Learned estimates of DFT results (not simulated directly).

With ML-r2SCAN, we obtain for the (110) surface of SbRh3O4 (space group Pm-3n) a r2SCAN-calculated nitrogen adsorption energy ΔE_N of 0.54 eV.
With ML-HSE06 with spin–orbit coupling, we obtain for the Zn₀.₉₃₇₅Hg₀.₀₆₂₅Se–Al₀.₁₂₅Ga₀.₈₇₅As₀.₂₅P₀.₅Sb₀.₂₅ heterointerface, pseudomorphic on Zn₀.₄₃₇₅Mg₀.₅₆₂₅S(110) (remark: this method failed a lab check) an electron barrier from Hg₀.₀₆₂₅Zn₀.₉₃₇₅Se into Al₀.₁₂₅Ga₀.₈₇₅As₀.₂₅P₀.₅Sb₀.₂₅ of 0.18 eV.
Calculations on CsBaVO₄ (space group Pnma, No. 62) (at 300 K) with ML-r²SCAN+rVV10 yield a κL (isotopically pure) of 1.00 W/m·K.
Calculations on CaY₃CoAu₃Si₄ (space group Cmcm, No. 63) with ML-r2SCAN yield a bulk modulus B of 99 GPa.
Calculations on bromine on a lattice site (BrSe) in selenium (space group P3₁21, No. 152) with ML-HSE06 (remark: further charges may be stable) yield a (+/0) charge transition level above the VBM of 0.62 eV.
With ML-r2SCAN, we obtain for the (130) surface of Sc4FeMn5 (space group P4/m) a work function φ of 3.41 eV.
With ML-r²SCAN+rVV10, we obtain for Te-Se-Sb-As glass (30 at.% Se, 23 at.% Sb and 6 at.% As, balance Te) (remark: a learned potential made the glass) a density ρ of 5.48 g cm⁻³.
Calculations on the KNb₀.₅Ta₀.₅O₃–KNbO₃ heterointerface, pseudomorphic on LaGaO₃(001) with an ML model of a dielectric-dependent hybrid with spin–orbit coupling (remark: this method failed a lab check) yield a hole barrier from KTa₀.₅Nb₀.₅O₃ into KNbO₃ of -0.09 eV.
With ML-RPBE, we obtain for Sc₂Ga₂S (202̄1) (space group P6̄m2, No. 187) a RPBE adsorption energy of Cl of -1.99 eV.
With ML-PBEsol, we obtain for NiZnSn (001) (space group P4/nmm, No. 129) a work function φ of 4.36 eV.
Calculations on Ta₃Zn₅NiSi₃ (010) (space group Pmn2₁, No. 31) with ML-RPBE yield a RPBE-calculated adsorption energy E_ads for OH of -0.55 eV.
Calculations on tin tungsten indium zinc oxide glass (W/(Sn+W+In+Zn) = 0.24, In/(Sn+W+In+Zn) = 0.15, Zn/(Sn+W+In+Zn) = 0.15) with ML-r²SCAN+rVV10 (remark: a learned potential made the glass) yield a density ρ of 6.58 g cm⁻³.
Calculations on a film of Hf₅Te₄(100) on Se(101̄0) with ML-r²SCAN+rVV10 with HSE06 band edges (remark: this method failed a lab check) yield an Ec − EF at the interface of 1.06 eV.
With ML-r²SCAN+rVV10 with HSE06 band edges, we obtain for SmSF(001) covered by PdSe₂(001) (remark: 4f levels left out) a hole barrier from PdSe₂ into SmSF of 1.66 eV.
Calculations on the β-AlGaO₃–β-Al₀.₂₅In₀.₂₅Ga₁.₅O₃ heterointerface, pseudomorphic on β-Al₁.₂₅Ga₀.₇₅O₃(001) with an ML model of a dielectric-dependent hybrid with spin–orbit coupling (remark: this method failed a lab check) yield a hole barrier from β-AlGaO₃ into β-Al₀.₂₅In₀.₂₅Ga₁.₅O₃ of -0.20 eV.
With ML-r²SCAN+rVV10 with HSE06 band edges, we obtain for a film of Nb₄O₅(100) on BaSi₂O₅(100), lattice match 2 (remark: this method failed a lab check) an Ec − EF at the interface of 1.67 eV.